Calculated results with some random noise added

Calculations on a vacancy of Hf next to interstitial H in polar orthorhombic HfO2 with approximate HSE06 (remark: the host may rearrange around v_Hf–H_i(+2); a lower state of v_Hf–H_i(+2) may be missing; v_Hf(0) can rearrange into a lower defect; the host may rearrange around v_Hf(0); v_Hf can rearrange into a lower defect) yield an equilibrium binding energy at the host's own trapped hole's level of 1.15 eV.